Estimates, from a fitted model

# ML-estimated E_g [electron volts]; ML-estimated characteristic Debye temperature [K]
YCd3P3 | 1.1 286
AsPPt0.96Pd0.04 | 0.45 412
Br6GaSb | 2.9 128
Te0.5S0.5O8N2 | 3.8 247
P0.04K0.96V4Ag11O16 | 2.1 210
Gd3B0.7La0.3S3O3 | 2.7 321
BaSm2Al2Br2O6 | 5.3 334
Nb2Cu3S1.6O6.4 | 1.9 328
Na0.4K0.6CeS3 | 2.1 245
ZnW0.4Mo0.6O4 | 3.5 346
OsBS | 1.3 391
ScSbPd0.75Pt0.25 | 0.27 311
Be0.05Zn0.95O | 3.4 438
Cs2PdSe2 [Immm] | 1.6 148
PrP2BiO8 | 4.4 385
Na0.05Ti0.95O2 | 3.3 644
Na3GaN2 | 1.7 432
Al3GeInNa2P6 | 1.8 343
Ce1.8Tb0.2SO2 | 2.3 338
Sr0.96Ba0.04Ga2S4 | 4.0 287
Pb0.99Ag0.01Se | 0.24 163
LaPS4 | 3.6 269
Cu2GeSe2.3S0.7 | 1.1 259
RbEuTmTe3 | 1.8 152
AlLa(CuTe2)2 | 1.1 212
SrGdClO2 | 5.4 316
Sb2Tl4Se11 | 1.1 138
Sm2FeCrO6 [P21/c] | 1.9 486
Rh2H2SO5 [Pnma] | 2.1 387
InHg4As2.35Cl3.65 | 1.8 142
Ta2S5 | 0.8 236
MnV1.88P0.12O6 | 1.5 431